Surrogate-model predictions

P6/mmm TaB2(10-11) on Pnma TlF3(010)
functional: ML-estimated r2SCAN+rVV10
remark: this method failed a lab check: work of separation
work of separation: 2.54 J/m²

trirutile ZnSb2O6(100)/cubic MgSe2(100) stack
functional: ML-estimated r2SCAN+rVV10
work of separation: 1.26 J/m²